## triclinic Ba5Cu7Sb3 (#2)
ML-r2SCAN+rVV10 results
plasma frequency ω_p: 1.6 eV